Properties predicted by machine learning.

- CaMg2Bi2 in P-3m1, #164, substitutional sulfur impurity at the bismuth site (SBi): ML-HSE06 hybrid DFT (remark: further charges may be stable) E(1-/0) - E_VBM 1.10 eV